At the ML-r²SCAN level, Ru3Nb (Pm-3m, No. 221) shows a vibrational Helmholtz free energy at 600 K of -159 meV atom⁻¹.